Q: What does ML-r2SCAN meta-GGA give for orthorhombic Cu2Pt2La5 (space group Cmce, No. 64)?
A: The plasma energy ħω_p is 2.21 eV.

Task: estimate the ML-r2SCAN meta-GGA result for galenobismutite (Bi2PbS4) (remark: without LO-TO splitting).
Answer: highest phonon wavenumber at q = 0 (without LO–TO splitting) 287 cm^-1

Q: What does ML-r2SCAN meta-GGA give for largely disordered SrZr on amorphous HfO2 (remark: a learned potential made the glass)?
A: The rigid work of separation is 3.33 J/m2.

Q: What does ML-HSE06 hybrid DFT give for tetragonal Cu2Co2Zr9N12 (space group I-4m2, No. 119)?
A: The estimated band gap is 0.00 eV.